{"compound": "AlSrON glass (29.3 at.% Al, 15.1 at.% Sr, 48.3 at.% O and 7.2 at.% N)", "method": "ML-r2SCAN+rVV10", "remark": "a learned potential made the glass", "Young's modulus [GPa]": 98}
{"compound": "CuSiTe₃", "space_group": "C2, monoclinic", "method": "ML-HSE06", "estimated electronic band gap [eV]": 0.0}
{"compound": "AlAs0.8125Sb0.1875/ZnSe on Zn0.6875Cd0.3125Se(110)", "method": "ML-HSE06+SOC", "remark": "this method failed a lab check", "conduction band lineup (ZnSe measured from AlAs₀.₈₁₂₅Sb₀.₁₈₇₅) [eV]": -0.4}
{"compound": "Sn₃Pt in contact with amorphous silica", "method": "ML-r2SCAN", "remark": "a learned potential made the glass; this method failed a lab check", "Φm,eff [eV]": 4.2}
{"compound": "calcium(111)/magnesium tungstate (010) interface", "method": "ML-r2SCAN+rVV10", "remark": "this method failed a lab check", "interfacial work of separation [J m⁻²]": 1.4}
{"compound": "Zn₃B₂Pb₄O₁₂", "space_group": "R3̄, rhombohedral", "method": "ML-evGW0", "estimated electronic band gap [eV]": 2.9}
{"compound": "Sr2GeAs2", "space_group": "P21/c", "method": "ML-r2SCAN+rVV10", "remark": "without LO-TO splitting", "ω_max(Γ) [1/cm]": 275}
{"compound": "LuAlS₃", "space_group": "Pnnm, orthorhombic", "system": "neutral S vacancy, S-rich limit", "method": "ML-HSE06+D3", "defect formation energy [eV]": 4.0}
{"compound": "C₁₈H₁₈Eu₂Cl₂O₂₂", "space_group": "P1̄, triclinic", "method": "ML-r2SCAN+rVV10", "effective mass (holes) [m_e]": 11}
{"compound": "BaSiO3", "space_group": "P-1", "system": "(010) surface, from the bulk band edges", "method": "ML-HSE06", "ionization potential (IP) [eV]": 6.0}
{"compound": "interface between dirhodium phosphide and silicon(100), with Sc segregated at the interface", "method": "ML-r2SCAN with HSE06 band edges", "remark": "this method failed a lab check", "electron barrier height [eV]": 0.5}
{"compound": "LaCu₁₀Ag₁₀P₂Pd₁₄", "space_group": "Fmmm, orthorhombic", "method": "ML-r2SCAN", "plasma energy [eV]": 3.7}